Approximate values from a learned model for materials that may not exist (not first-principles results):

## tetragonal MoSi2(001)/cubic PtAs2(110)
ML-r²SCAN+rVV10 with HSE06 band edges results
remark: this method failed a lab check
Schottky barrier Φn: 0.3 eV

## cubic Ba3SnO(100)/tetragonal HfO2(001)
ML-r²SCAN+rVV10 with HSE06 band edges results
remark: this method failed a lab check
Schottky barrier Φn: 1.3 eV

## orthorhombic NiSi(001)/rhombohedral Al4C3(0001)
ML-r²SCAN+rVV10 with HSE06 band edges results
remark: this method failed a lab check
Schottky barrier Φn: 0.7 eV

## trigonal Sc2C(01-11)/rhombohedral NaNO3(11-20)
ML-r²SCAN+rVV10 with HSE06 band edges results
remark: this method failed a lab check
Schottky barrier Φn: 0.9 eV